To the reader: each result here is what a machine-learned model estimates the named functional would give, not a calculation or measurement. Some random noise has been added.

The ML-predicted r2SCAN number for the work of separation (relaxed separated slabs minus the joined interface, per unit area, with the impurity on its preferred side) of the Pb(001)/C40-type TaSi2(11-21) interface with B at 4.3 atoms per nm² (remark: not checked against measurements) is about 1.0 J/m2.
The ML-predicted r2SCAN+rVV10 number for the relaxed separation work of the Cu(111)/Ta3N5(011) (pseudobrookite structure) stack with C at a dose of 1.3e15 cm^-2 between the layers (remark: this method failed its lab check) is 1.2 J/m2.
Within ML-predicted r2SCAN+rVV10, the work of separation after relaxation for the Ta(110)/Ni2Si(100) (Co2Si structure) boundary decorated with N at 1.00 monolayer coverage (remark: this method has passed no lab check, and failed one on pairs that react) comes to 1.4 J/m².
Property: interfacial work of separation; system: Zr-ended aluminium diboride-type ZrB2(0001) coated with Sr(001), with 4.8e14 B atoms per square centimetre at the boundary (remark: this method has passed no lab check, and failed one on pairs that react); ML-predicted r2SCAN+rVV10 value: 2.2 J/m2.
Entry for Au(111)/Re-ended ReB2(0001) (rhenium diboride structure) with S at an areal density of 3.9 nm^-2 between film and substrate (remark: this method has passed no lab check, and failed one on pairs that react): ML-predicted r2SCAN+rVV10 work of separation (relaxed, with the impurity staying on whichever surface gives the lower energy) = 1.2 J/m2.
The ML-predicted r2SCAN+rVV10 work of separation (relaxed, with the impurity staying on whichever surface gives the lower energy) for the Co(0001)/LiF(001) (rock salt structure) boundary decorated with S at 4.8 atoms per nm² (remark: this method failed a lab check: a work of adhesion's change between two substrates) is 0.5 J/m2.
